Estimates, from a fitted model

# ML-estimated index of refraction; ML-estimated energy of formation [eV/atom]; ML-estimated thermal conductivity [W/(cm K)]; ML-estimated E_g [eV]
MnH4NCl3 = 1.66 -0.94 0.0140 4.90
SrTiSi3O9 = 1.73 -3.23 0.0273 4.38
Ge0.89Co0.11O2 [P42/nmc] = 1.84 -1.87 0.095 3.99
K2Ti0.04Sn0.96H2Cl4O = 1.69 -1.51 0.0063 3.77
SrV2F12 = 1.54 -3.04 0.0131 3.83
KCr(SiO3)2 = 1.75 -2.83 0.0414 3.53
Al2Zn3Ge6O18 = 1.73 -2.20 0.052 5.53
Eu2Mg3F12 = 1.44 -3.95 0.0330 4.94
TlAlS2 = 2.51 -1.02 0.0105 2.74
Mg3Al2Ge3O12 = 1.78 -2.75 0.0430 5.89
Y3Si2Br5O6 = 1.83 -2.96 0.0241 5.68
TiCuO3 = 2.30 -2.30 0.0408 2.52
Sr3Ti3Al2O12 [Ia-3d] = 2.04 -3.45 0.0362 3.70
Zn3Cr6SO14 = 2.11 -2.16 0.0438 2.68
Rb3YbCr3O12 [R3c] = 1.78 -2.24 0.0151 1.99
FePbS3 = 3.36 -0.46 0.0183 0.77
SC [P21/c] = 1.91 0.36 0.073 4.18
RbPtCl3 = 1.86 -1.25 0.0098 2.25
CrH2SO5 = 1.73 -1.58 0.0330 3.42
BaMg(TiO3)2 = 2.28 -3.35 0.0285 3.49
CaB4O7 = 1.70 -2.93 0.120 9.85
(NH4)2PtCl4 = 1.77 -0.60 0.0154 2.62
P2GeS6 [R3] = 2.36 -0.33 0.0249 2.74
Sb0.2Ta0.8CoO4 = 2.40 -2.15 0.0455 2.06
Cs2Ca2Cr3O12 = 1.81 -2.29 0.0167 2.47
Ba2.7Sr0.3Ta2CdO9 = 2.08 -3.09 0.0187 4.28
K2BeBr4 = 1.64 -1.77 0.0080 6.24
Co(CN)2 = 1.84 0.31 0.071 3.38
Sr5Eu3Cu4S3O21 = 1.94 -2.45 0.0263 2.41
KBaMgAs2F15 = 1.38 -2.98 0.0140 7.51
LuGd(PO4)2 = 1.75 -3.37 0.055 7.77
Li3AlAs2O8 = 1.64 -2.26 0.0345 5.65